Machine-learning estimates, not calculations

P21/m TaSe3(001) on P4/nmm BiOI(001); ML-r2SCAN+rVV10 (remark: this method failed a lab check: work of separation); work per unit area to separate the interface into two free surfaces: 0.2 J m-2
cubic Cu₃Au(110) on monoclinic Hf₂Te(100); ML-r2SCAN+rVV10; work per unit area to separate the interface into two free surfaces: 2.23 J m-2
Pm-3m CuAu3(111) on Fm-3m LiBr(110); ML-r2SCAN+rVV10 (remark: this method failed a lab check: work of separation); work per unit area to separate the interface into two free surfaces: 0.43 J m-2
tetragonal BaTiO₃(100) on cubic PbTiO₃(100); ML-r2SCAN+rVV10; work per unit area to separate the interface into two free surfaces: 2.45 J m-2
cubic BaO(100) on rhombohedral Ba₂NF(101̄4); ML-r2SCAN+rVV10; work per unit area to separate the interface into two free surfaces: 1.05 J m-2
cubic ZrRu(111) on orthorhombic LaRh(001); ML-r2SCAN+rVV10; work per unit area to separate the interface into two free surfaces: 3.14 J m-2
hexagonal Be(0001) on kagome CoSn(0001); ML-r2SCAN+rVV10; work per unit area to separate the interface into two free surfaces: 3.86 J m-2
TiSi₂(010) (Fddd) on trigonal SnS₂(0001); ML-r2SCAN+rVV10 (remark: this method failed a lab check: work of separation); work per unit area to separate the interface into two free surfaces: 1.67 J m-2
monoclinic MoO₂(010) on body-centered tetragonal In(110); ML-r2SCAN+rVV10; work per unit area to separate the interface into two free surfaces: 0.95 J m-2
Fm-3m Pb(111) on C2/m TaAs2(20-1); ML-r2SCAN+rVV10; work per unit area to separate the interface into two free surfaces: 1.32 J m-2
rutile IrO₂(100) on rock-salt HoN(100); ML-r2SCAN+rVV10 (remark: this method failed a lab check: work of separation); work per unit area to separate the interface into two free surfaces: 2.37 J m-2
tetragonal Ti₂N(110) on tetragonal CdAs₂(110); ML-r2SCAN+rVV10 (remark: this method failed a lab check: work of separation); work per unit area to separate the interface into two free surfaces: 3.4 J m-2